Values estimated by a neural network for materials that may not exist:

[ML-DFT (r2SCAN)] BaZn2Ru2 (space group P4/nmm): largest principal plasma frequency = 3.84 eV